A fitted model's guesses for possibly hypothetical materials (not first-principles results)

We ran ML-r2SCAN+rVV10 on the (0001) surface of ScGe3 (P63/mmc) and found that its γ_surf is 0.94 J/m².
We ran ML-r2SCAN on monoclinic Cd1 Ir1 O6 Sr2 (#12) and found that its bulk modulus B is 132 GPa.
We ran ML-HSE06 on a learned potential's paths on beryllium vacancy (V_Be) diffusion in chalcopyrite BeSnP₂ (ion charge: 2, path: the easiest) and found that its migration energy ΔEm is 2.18 eV.
When trigonal SrZn₂As₂(0001) grown on cubic barium magnesium tungstate (100) is calculated with ML-r2SCAN+rVV10 with HSE06 band edges, the VBO (SrZn₂As₂ relative to Ba₂MgWO₆) is 3.23 eV.
We ran ML-r2SCAN+rVV10 on bilayer VO(OH)2 (remark: this method failed a lab check) and found that its work of adhesion is 0.933 J/m².
When hexagonal Ga1 P4 V6 (#187) is calculated with ML-r2SCAN, the bulk modulus B is 151 GPa.
We ran ML-r2SCAN+rVV10 on trigonal aluminum arsenate (0001) on tetragonal silver indium sulfide (101) (remark: this method failed a lab check) and found that its interfacial work of separation is 0.96 J/m².
We ran ML-r2SCAN+rVV10 with HSE06 band edges on gold(001) on a strontium oxide (110) (rock salt type) substrate and found that its Schottky barrier Φn is 2.43 eV.
We ran ML-r2SCAN on V₂B₃/InGaP₂(001) and found that its interfacial energy per unit area (γ_int) is 1.54 J/m².
When P2Pb3Se4S18 (P312) is calculated with ML-r2SCAN+rVV10, the direction-averaged phonon thermal conductivity of the isotopically pure crystal at room temperature from the Boltzmann transport equation with r2SCAN is 0.44 W/m-K.
We ran ML-r2SCAN on the monoclinic Hf2 N3 Ti2 (31-1) surface (#12) and found that its work function Φ is 2.91 eV.
When strontium monosilicide/gallium arsenide (110) is calculated with ML-r2SCAN with HSE06 band edges (remark: this method failed a lab check), the Schottky barrier Φn is 0.51 eV.